Task: estimate the ML-r²SCAN result for a dilute Cu impurity in Rh in #225.
Answer: solution energy E_sol (elemental solute reference) 0.30 eV

Task: estimate the ML-r²SCAN result for a dilute Sn impurity in Ti in #225.
Answer: solution energy E_sol (elemental solute reference) -1.28 eV

Task: estimate the ML-r²SCAN result for a dilute Nb impurity in face-centered cubic Au.
Answer: solution energy E_sol (elemental solute reference) 0.14 eV

Q: What does ML-r²SCAN give for a dilute Pt impurity in beta-Hf?
A: The solution energy E_sol (elemental solute reference) is -1.52 eV.

Task: estimate the ML-r²SCAN result for a dilute Ga solute in Al in P63/mmc.
Answer: solution energy E_sol (elemental solute reference) 0.36 eV

Task: estimate the ML-r²SCAN result for a dilute Al impurity in In in #225.
Answer: solution energy E_sol (elemental solute reference) 0.51 eV